Machine-learning estimates, not calculations

Q: What does ML-predicted DFT-HSE06 give for a Zn atom occupying an Al lattice site paired with the Ni interstitial in α-alumina (remark: shallow levels aren't counted)?
A: The (1-/2-) double acceptor level above the valence band is 8.08 eV.

Q: What does ML-estimated DFT-HSE06 give for Sr on Hf's site next to interstitial Be in HfO2 in Pca21 (remark: shallow levels aren't counted)?
A: The (2-/4-) transition level above the valence band is 5.72 eV.